Estimated by a model fitted to DFT

## β-Ga2O3 (C2/m, monoclinic), complex of a C interstitial defect and a S atom occupying an O lattice site
ML-predicted HSE06 results
remark: shallow levels aren't counted
transition level below conduction band (+6/+4): 3.54 eV

## cuprite (Cu2O), complex of an O monovacancy and a Zr atom occupying a Cu lattice site
ML-HSE06 results
binding energy (positive if they attract) (Zr_Cu(+1) + v_O(0) → Zr_Cu–v_O(+1)): 0.07 eV

## polar orthorhombic HfO2, Se diffusing interstitially, q=0
surrogate r²SCAN results
migration barrier: 0.99 eV

## 3C-SiC, complex of a Sb atom occupying a C lattice site and an Al atom occupying a Si lattice site
ML-HSE06 results
binding energy (positive if they attract) (between neutral defects): 2.6 eV

## alpha-quartz SiO2 (P3221, trigonal), complex of a P atom occupying an O lattice site and a Ge atom occupying a Si lattice site
ML-predicted HSE06 results
binding energy (positive if they attract) (Ge_Si(0) + P_O(+1) → Ge_Si–P_O(+1)): 0.81 eV

## corundum (Al2O3), complex of a Be interstitial defect and a Zr atom occupying an Al lattice site
ML-predicted HSE06 results
binding energy (positive if they attract) (Zr_Al(+1) + Be_i(0) → Zr_Al–Be_i(+1)): 1.44 eV

## InGaZnO4 (P2/m, monoclinic), complex of an O interstitial and a Mg atom occupying a Ga lattice site, long-range-ordered alloy
ML-predicted HSE06 results
binding energy (positive if they attract) (between neutral defects): 1.21 eV

## m-ZrO2, complex of a Zr monovacancy and a Ga atom occupying a Zr lattice site
ML-estimated HSE06 results
binding energy (positive if they attract) (Ga_Zr(0) + v_Zr(0) → Ga_Zr–v_Zr(0)): 1.01 eV